Estimated by a model fitted to DFT

compound	space group	case	theory	remark	result
m-HfO₂	-	vacant Hf site adjacent to a substitutional Na impurity at the Hf site	estimated HSE06 hybrid DFT	shallow levels aren't counted	ε(1−/3−) − E_v 1.88 eV
monoclinic HfZrO₄	Pc	vacant Zr site adjacent to a substitutional Cu impurity at the Hf site, chemically ordered alloy	ML-predicted HSE06 hybrid DFT	shallow levels aren't counted	ε(2−/3−) − E_v 1.95 eV
wurtzite AlN	P63mc	As on N's site next to Mn on Al's site	ML-predicted HSE06 hybrid DFT	shallow levels aren't counted	ε(0/1−) − E_v 3.01 eV
α-Al₂O₃	R3̄c	substitutional Sn impurity at the Al site adjacent to a substitutional Si impurity at the Al site	ML-predicted HSE06 hybrid DFT	shallow levels aren't counted	ε(2−/4−) − E_v 8.09 eV
4H-SiC	P63mc	Zn on C's site next to a vacancy of C	ML-HSE06 hybrid DFT	shallow levels aren't counted	ε(0/1−) − E_v 2.31 eV
zinc-blende CdTe	-	substitutional P impurity at the Te site adjacent to a substitutional Ni impurity at the Cd site	ML-predicted HSE06 hybrid DFT	shallow levels aren't counted	ε(1+/1−) − E_v 0.2 eV
rhombohedral perovskite LaAlO₃	-	substitutional Ta impurity at the La site adjacent to a substitutional Ga impurity at the O site	ML-estimated HSE06 hybrid DFT	shallow levels aren't counted	ε(5+/3+) − E_v 2.26 eV
rutile TiO₂	P4₂/mnm	substitutional C impurity at the O site adjacent to a substitutional Al impurity at the Ti site	surrogate HSE06 hybrid DFT	shallow levels aren't counted	ε(3+/3−) − E_v 2.77 eV